These calculated values have been blurred a little, so none is exact

We ran approximate HSE06 on S on O's site next to interstitial Cu in monoclinic HfO2 (P21/c) (remark: a level of S_O–Cu_i may be missing) and found that its binding energy Eb for neutral defects (energy cost of separating the pair) is 0.53 eV.
When the La_Zr-Y_Hf associate in ordered Hf0.5Zr0.5O2 (Pc) (an ordered alloy) is calculated with approximate HSE06 (remark: the host may rearrange around La_Zr–Y_Hf(+1); the host may rearrange around La_Zr(+1)), the binding energy Eb for (La_Zr-Y_Hf)^1+ from La_Zr^1+ + Y_Hf^0 (energy cost of separating the pair) is 0.85 eV.